Estimated by a model fitted to DFT

formula  functional  remark  result
rhombohedral InSe (0001)/tetragonal AlInP2 (100) [zincblende (110)] interface  ML-estimated r2SCAN+rVV10  -  interface separation energy 0.21 J/m²
A15 Nb3Au (110)/trigonal Ni2In3 (01-11) interface  ML-estimated r2SCAN+rVV10  -  interface separation energy 3.18 J/m²
La (001)/Ti-terminated Ti3SiC2 (0001) (312 MAX type) interface  ML-estimated r2SCAN+rVV10  this method has passed no lab check, and failed one on pairs that react  work of interfacial separation per unit area 2.43 J/m²
P63/mmc Ti3Al(0001) on Fm-3m NdS(100)  ML-estimated r2SCAN+rVV10  -  interface separation energy 2.02 J/m²